Predictions of a model fitted to DFT for known or invented materials (not first-principles results):

formula & symmetry & case & functional & remark & result \\
\hline
a-SiO$_2$/a-HfO$_2$ (oxide layer: 75% Tl + 25% Be) & - & - & ML-r²SCAN & a learned potential made the glass; this method failed a lab check; the HfO2 is largely crystalline & gate threshold voltage shift -1.034 V \\
Zr4NiAs & P4/mcc & - & ML-r²SCAN & - & estimated E$_{gap}$ 0.00 eV \\
K2CuHCl6 & P2_1/c & - & ML-r2SCAN+rVV10 & - & electron effective mass m* 2.8 m0 \\
monoclinic CsAsOF$_4$ & P2$_1$/c & (100) surface plane & ML-r2SCAN+rVV10 & - & specific surface energy 0.22 J m-2 \\
Si$_{0.5}$Ge$_{0.375}$Sn$_{0.125}$/AlAs heterojunction grown on InP(110) & - & - & ML-HSE06 + spin-orbit coupling & this method failed a lab check & electron barrier from Si$_{0.5}$Ge$_{0.375}$Sn$_{0.125}$ into AlAs 0.49 eV \\
triclinic Sr$_4$Al$_2$O$_6$(O$_2$) & P1 & - & ML-r²SCAN & - & electron effective mass m* 2.9 m0 \\
A15 tungsten & - & dilute Cr dopant & ML-r²SCAN & - & solution energy referenced to the solute's elemental chemical potential 0.40 eV \\
AlN(10$\bar{1}$0) with a ScNi$_2$Ga overlayer & - & - & ML-r²SCAN & - & interface energy E$_{int}$ 1.30 J m-2 \\